Surrogate-model predictions

At the ML-estimated HSE06 level, Cl on Si's site next to O on C's site in 4H-SiC shows a binding energy (positive if they attract) (Cl_Si(-1) + O_C(0) → Cl_Si–O_C(-1)) of 3.41 eV.
At the ML-estimated HSE06 level, O replacing a Hf atom paired with Zr substituting for Hf in polar orthorhombic HfO2 shows a pair binding energy at total charge -2 of 0.28 eV.